Surrogate-model predictions

Task: estimate the ML-DFT-HSE06 result for interstitial Cr diffusion in zinc-blende ZnSe (1+ charge state).
Answer: migration barrier 0.49 eV

Q: What does estimated DFT-r2SCAN give for Y migration by the vacancy mechanism in GaSb [F-43m] (zinc-blende, on Ga's site, paired with a vacancy of Ga, charge -1)?
A: The migration barrier is 1.86 eV.

Task: estimate the ML-predicted DFT-r2SCAN result for diffusion of Co-site Y via Co vacancies in fluorite-type cobalt disilicide.
Answer: migration barrier 2.79 eV

Q: What does ML-estimated DFT-r2SCAN give for interstitial Hf diffusion in zinc-blende gallium(III) phosphide (neutral charge state)?
A: The migration barrier is 1.6 eV.

Task: estimate the ML-DFT-r2SCAN result for N migration by the vacancy mechanism in SiC [F-43m] (3C, on C's site, paired with a vacancy of C, charge -2).
Answer: migration barrier 3.94 eV

Q: What does surrogate DFT-r2SCAN give for interstitial Mn diffusion in tetragonal zirconium oxide (1+ charge state)?
A: The migration barrier is 2.07 eV.

Q: What does estimated DFT-r2SCAN give for interstitial Se diffusion in bixbyite indium sesquioxide (2- charge state)?
A: The migration barrier is 1.83 eV.

Q: What does surrogate DFT-HSE06 give for Fe migration by the vacancy mechanism in TiO2 [P42/mnm] (rutile, on Ti's site, paired with a vacancy of Ti, charge -4)?
A: The migration barrier is 1.77 eV.

Task: estimate the ML-estimated DFT-r2SCAN result for diffusion of C-site Cd via C vacancies in diamond-cubic carbon (neutral charge state).
Answer: migration barrier 8.9 eV

Q: What does surrogate DFT-r2SCAN give for interstitial Ge diffusion in zinc-blende ZnS (2- charge state)?
A: The migration barrier is 0.93 eV.

Task: estimate the estimated DFT-HSE06 result for H migration by the interstitial mechanism in BAs [F-43m] (zinc-blende, charge -1).
Answer: migration barrier 1.11 eV

Task: estimate the surrogate DFT-r2SCAN result for Au migration by the interstitial mechanism in Al2O3 [R-3c] (corundum, charge +3).
Answer: migration barrier 2.82 eV

Task: estimate the ML-estimated DFT-r2SCAN result for interstitial Nb diffusion in wurtzite gallium(III) nitride (1+ charge state).
Answer: migration barrier 1.68 eV

Task: estimate the ML-predicted DFT-r2SCAN result for Mo migration by the vacancy mechanism in TiN [Fm-3m] (rock-salt, on N's site, paired with a vacancy of N).
Answer: migration barrier 3.71 eV

Q: What does ML-estimated DFT-r2SCAN give for interstitial Y diffusion in hexagonal lanthanum(III) oxide (1+ charge state)?
A: The migration barrier is 1.21 eV.

Task: estimate the estimated DFT-r2SCAN result for I migration by the interstitial mechanism in Ge [Fd-3m] (diamond-cubic, charge +3).
Answer: migration barrier 1.89 eV

Task: estimate the surrogate DFT-r2SCAN result for Se migration by the vacancy mechanism in Sc2O3 [Ia-3] (bixbyite, on O's site, paired with a vacancy of O, charge 0).
Answer: migration barrier 3.17 eV

Q: What does ML-estimated DFT-r2SCAN give for As migration by the vacancy mechanism in SiO2 [P3221] (α-quartz, on O's site, paired with a vacancy of O, charge +3)?
A: The migration barrier is 3.62 eV.

Task: estimate the ML-estimated DFT-HSE06 result for interstitial Au diffusion in rhombohedral yttrium oxyfluoride (1- charge state).
Answer: migration barrier 1.45 eV

Q: What does ML-predicted DFT-r2SCAN give for interstitial Cd diffusion in zinc-blende ZnTe (2+ charge state)?
A: The migration barrier is 0.64 eV.

Q: What does ML-predicted DFT-r2SCAN give for diffusion of Be-site Sb via Be vacancies in wurtzite beryllia (1+ charge state)?
A: The migration barrier is 2.82 eV.

Task: estimate the estimated DFT-r2SCAN result for interstitial Ge diffusion in zinc-blende aluminum arsenide (2+ charge state).
Answer: migration barrier 1.34 eV

Task: estimate the ML-estimated DFT-r2SCAN result for diffusion of N-site Ru via N vacancies in WC-type tantalum mononitride.
Answer: migration barrier 4.98 eV

Task: estimate the ML-predicted DFT-r2SCAN result for Se migration by the vacancy mechanism in Pt [Fm-3m] (fcc, on Pt's site, paired with a vacancy of Pt).
Answer: migration barrier 0.97 eV

Task: estimate the ML-predicted DFT-HSE06 result for interstitial S diffusion in fluorite-type calcium fluoride (2+ charge state).
Answer: migration barrier 1.27 eV

Task: estimate the surrogate DFT-r2SCAN result for interstitial C diffusion in zircon-type hafnium orthosilicate (2+ charge state).
Answer: migration barrier 1.69 eV

Task: estimate the ML-predicted DFT-r2SCAN result for Nb migration by the interstitial mechanism in WSe2 [P63/mmc] (bulk 2H, charge 0).
Answer: migration barrier 1.48 eV

Q: What does ML-estimated DFT-r2SCAN give for interstitial N diffusion in polar orthorhombic hafnium dioxide (3+ charge state)?
A: The migration barrier is 0.93 eV.

Task: estimate the estimated DFT-r2SCAN result for diffusion of Rh-site Cr via Rh vacancies in fcc metallic rhodium.
Answer: migration barrier 1.69 eV

Q: What does ML-estimated DFT-HSE06 give for vanadium migration by the vacancy mechanism in Si [Fd-3m] (diamond-cubic, on Si's site, paired with a vacancy of Si, charge -1)?
A: The migration barrier is 1.87 eV.

Q: What does ML-estimated DFT-r2SCAN give for interstitial Pd diffusion in wurtzite zinc(II) oxide (3+ charge state)?
A: The migration barrier is 0.95 eV.

Q: What does surrogate DFT-HSE06 give for N migration by the vacancy mechanism in YF3 [Pnma] (orthorhombic, on F's site, paired with a vacancy of F, charge +1)?
A: The migration barrier is 0.78 eV.